Machine-learning estimates, not calculations

At the surrogate r2SCAN+rVV10 level, the tetragonal Mn3Ga(001)/triclinic HfZrO4(001) [baddeleyite (001)] interface (remark: this method failed a lab check: work of separation) shows an ideal work of separation (W_sep) of 2 J/m².

At the surrogate r2SCAN+rVV10 level, Cmcm ScGe(010) on P63mc MgTe(10-10) (remark: this method failed a lab check: work of separation) shows an ideal work of separation (W_sep) of 0.84 J/m².

According to surrogate r2SCAN+rVV10, the orthorhombic BaSiO3(001)/trigonal SnS2(0001) interface has an ideal work of separation (W_sep) of 0.29 J/m².

At the surrogate r2SCAN+rVV10 level, R-3m KLaS2(10-14) on Pnma AlO2H(100) shows an ideal work of separation (W_sep) of 0.59 J/m².